# A fitted model's guesses for possibly hypothetical materials

* junction between La0.5Y0.5Al0.75In0.25O3 and CaSnO3 on Ba0.5Pb0.5SnO3(001): an ML model of a dielectric-dependent hybrid + spin-orbit coupling (remark: this method failed a lab check) band offset CBM(CaSnO3) − CBM(La0.5Y0.5Al0.75In0.25O3) -2.48 eV
* Tc in Co at 650 K: ML-r²SCAN GB segregation free energy -0.24 eV
* Ra2VWO6 [Fm-3m], K_Ra: ML-r2SCAN with HSE06 band edges (remark: further charges may be stable) acceptor ionization energy (0/−) 0.21 eV
* junction between In0.0625Al0.125Ga0.8125As0.75P0.25 and Al0.4375Ga0.5625As0.4375P0.5Sb0.0625 on GaAs(001): ML-HSE06 + spin-orbit coupling (remark: this method failed a lab check) band offset CBM(Al0.4375Ga0.5625As0.4375P0.5Sb0.0625) − CBM(In0.0625Al0.125Ga0.8125As0.75P0.25) 0.02 eV